monoclinic Rb5Li3Sc6TiF30 in Cm, No. 8 | ML-DFT (r2SCAN) | formation energy per atom -3.8 eV per atom